Estimates for ideal, clean interfaces

compound  functional  remark  result
ZrMo$_{2}$(100) [Fd-3m]/PtSi(100) [Pnma]  ML-estimated r2SCAN+rVV10  -  work of separation (WoS) 4.3 J m-2
HfSi$_{2}$(010) [Cmcm]/GaN(110) [F-43m]  ML-estimated r2SCAN+rVV10  this method failed a lab check: work of separation  work of separation (WoS) 2.35 J m-2
Sb(0001) on SiC(10−10) (4H structure)  ML-estimated r2SCAN+rVV10  this method failed its lab check  interfacial cleavage energy 1.34 J m-2
TiIr$_{3}$(110) [Pm-3m]/ZnF$_{2}$(110) [P4$_{2}$/mnm]  ML-estimated r2SCAN+rVV10  this method failed a lab check: work of separation  work of separation (WoS) 1.39 J m-2
I41md TaP(001) on P42/mnm MgTa2O6(100)  ML-estimated r2SCAN+rVV10  this method failed a lab check: work of separation  work of separation (WoS) 2.55 J m-2
Rh(110) [Fm-3m]/TiO$_{2}$(110) [P4$_{2}$/mnm]  ML-estimated r2SCAN+rVV10  this method failed a lab check: work of separation  work of separation (WoS) 1.32 J m-2
Fm-3m ThGe(100) on P42/mnm SnO2(100)  ML-estimated r2SCAN+rVV10  this method failed a lab check: work of separation  work of separation (WoS) 1.86 J m-2
NbN(10-10) [P-6m2]/InAs(100) [F-43m]  ML-estimated r2SCAN+rVV10  this method failed a lab check: work of separation  work of separation (WoS) 0.54 J m-2
Fd-3m Si(110) on Pna21 LiB3O5(100)  ML-estimated r2SCAN+rVV10  -  work of separation (WoS) 1.46 J m-2
Fd-3m YIr2(111) on R-3m Sr3P2O8(0001)  ML-estimated r2SCAN+rVV10  this method failed a lab check: work of separation  work of separation (WoS) 1.82 J m-2
NiSi(111) covered by CuZn(110)  ML-estimated r2SCAN+rVV10  this method has passed no lab check, and failed one on pairs that react  interfacial cleavage energy 2.94 J m-2
CuGaSe$_{2}$(110) [I-42d]/Pr$_{2}$O$_{3}$(0001) [P-3m1]  ML-estimated r2SCAN+rVV10  -  work of separation (WoS) 0.85 J m-2
FeCo(110) [Pm-3m]/Pd$_{7}$Se$_{2}$(001) [P2$_{1}$/c]  ML-estimated r2SCAN+rVV10  -  work of separation (WoS) 2.92 J m-2
Ba$_{2}$Nb$_{5}$O$_{9}$(001) [P4/mmm]/Tb(10-10) [P6$_{3}$/mmc]  ML-estimated r2SCAN+rVV10  -  work of separation (WoS) 2.46 J m-2
Bi$_{2}$Te$_{3}$(0001) [R-3m]/Cu$_{2}$CdGeS$_{4}$(010) [Pmn2$_{1}$]  ML-estimated r2SCAN+rVV10  -  work of separation (WoS) 0.27 J m-2
PtTe(0001) [R-3m]/ScB$_{2}$(0001) [P6/mmm]  ML-estimated r2SCAN+rVV10  -  work of separation (WoS) 2.19 J m-2
MnPd(110) [P4/mmm]/Fe$_{2}$B(101) [I4/mcm]  ML-estimated r2SCAN+rVV10  -  work of separation (WoS) 3.3 J m-2
TiB(101) covered by Co(0001)  ML-estimated r2SCAN+rVV10  this method has passed no lab check, and failed one on pairs that react  interfacial cleavage energy 3.85 J m-2
In$_{4}$Te$_{3}$(010) [Pnnm]/FeSi(110) [P2$_{1}$3]  ML-estimated r2SCAN+rVV10  -  work of separation (WoS) 1.15 J m-2
R-3m PdCoO2(01-12) on Fm-3m CaSe(100)  ML-estimated r2SCAN+rVV10  this method failed a lab check: work of separation  work of separation (WoS) 0.85 J m-2
Ti$_{2}$N(110) [P4$_{2}$/mnm]/Ir(110) [Fm-3m]  ML-estimated r2SCAN+rVV10  -  work of separation (WoS) 6.76 J m-2
LaB$_{6}$(111) [Pm-3m]/K$_{3}$P(0001) [P6$_{3}$/mmc]  ML-estimated r2SCAN+rVV10  this method failed a lab check: work of separation  work of separation (WoS) 0.99 J m-2
Mo(110) [Im-3m]/NbO(100) [Pm-3m]  ML-estimated r2SCAN+rVV10  -  work of separation (WoS) 4.63 J m-2
Sn(100) [I4$_{1}$/amd]/Co$_{2}$Si(101) [Pnma]  ML-estimated r2SCAN+rVV10  -  work of separation (WoS) 2.86 J m-2
I-42d ZnGeP2(110) on Fd-3m Ca2Nb2O7(110)  ML-estimated r2SCAN+rVV10  -  work of separation (WoS) 0.75 J m-2
Sc-terminated ScB$_{2}$(0001) covered by Pd(001)  ML-estimated r2SCAN+rVV10  this method has passed no lab check, and failed one on pairs that react  interfacial cleavage energy 5.24 J m-2
Pna21 CdP2(010) on R-3c TeO3(01-12)  ML-estimated r2SCAN+rVV10  -  work of separation (WoS) 2.16 J m-2
I4/mcm Cr5B3(001) on Pm-3m HoHg(100)  ML-estimated r2SCAN+rVV10  -  work of separation (WoS) 4.29 J m-2
CoSi$_{2}$(110) [Fm-3m]/KAuO$_{2}$(011) [Pmmm]  ML-estimated r2SCAN+rVV10  this method failed a lab check: work of separation  work of separation (WoS) 1.92 J m-2
Fe$_{3}$O$_{4}$(110) [Fd-3m]/TiAl(110) [P4/mmm]  ML-estimated r2SCAN+rVV10  -  work of separation (WoS) 2.94 J m-2
NiB(111) [Cmcm]/CaCl$_{2}$(110) [Pnnm]  ML-estimated r2SCAN+rVV10  this method failed a lab check: work of separation  work of separation (WoS) 0.3 J m-2
YGe(010) [Cmcm]/BeO(10-10) [P6$_{3}$mc]  ML-estimated r2SCAN+rVV10  this method failed a lab check: work of separation  work of separation (WoS) 1.58 J m-2